La₅Zn₂Sn (space group I4/mcm) | ML-r2SCAN | volume-normalized absorption cross section of a small nanosphere in water (700–1350 nm): 5.19 μm²/μm³
Ti₂Si₃NiPt (space group Amm2) | ML-r2SCAN | volume-normalized absorption cross section of a small nanosphere in water (700–1350 nm): 4.61 μm²/μm³
La3Cu2In4 (space group C2/m) | ML-r2SCAN | volume-normalized absorption cross section of a small nanosphere in water (700–1350 nm): 5.10 μm²/μm³
YPtMg4 (space group F-43m) | ML-r2SCAN | volume-normalized absorption cross section of a small nanosphere in water (700–1350 nm): 5.32 μm²/μm³
Zr₃RhCu₂Al₃ (space group P6̄2m) | ML-r2SCAN | volume-normalized absorption cross section of a small nanosphere in water (700–1350 nm): 5.35 μm²/μm³
Ba₃Ni₂Ge₄ (space group C2/m) | ML-r2SCAN | volume-normalized absorption cross section of a small nanosphere in water (700–1350 nm): 7.78 μm²/μm³
YbZn (space group Pm-3m) | ML-r2SCAN | volume-normalized absorption cross section of a small nanosphere in water (700–1350 nm): 5.24 μm²/μm³
Nd₆Ba₂ON (space group Fm3̄m) | ML-r2SCAN | volume-normalized absorption cross section of a small nanosphere in water (700–1350 nm): 6.89 μm²/μm³